Estimated by a model fitted to DFT

Within surrogate r2SCAN+rVV10, hexagonal WN(10-10) deposited on cubic HoMg(110) is found to have a work of separation of 3.05 J/m². Within surrogate r2SCAN+rVV10, Fddd TiSi2(001) on I4/mmm VNi3(101) is found to have a work of separation of 4.74 J/m². Within surrogate r2SCAN+rVV10, cubic LuMg(100) deposited on cubic CoSi2(110) is found to have a work of separation of 3.64 J/m². hexagonal TaSi2(0001) deposited on tetragonal Na2HgO2(001) was studied in surrogate r2SCAN+rVV10 (remark: this method failed a lab check: work of separation), where its work of separation equals 1.73 J/m². Within surrogate r2SCAN+rVV10, monoclinic TaAs2(20-1) deposited on cubic CdTe(100) (remark: this method failed a lab check: work of separation) is found to have a work of separation of 0.48 J/m². Within surrogate r2SCAN+rVV10, cubic TbZn(110) deposited on tetragonal NbAs(101) is found to have a work of separation of 2.73 J/m². tetragonal NbAs(103) deposited on orthorhombic SiS2(010) was studied in surrogate r2SCAN+rVV10 (remark: this method failed a lab check: work of separation), where its work of separation equals 0.29 J/m². Within surrogate r2SCAN+rVV10, Pm-3m ZrRu(100) on I4/mmm NbPd3(001) is found to have a work of separation of 4.87 J/m².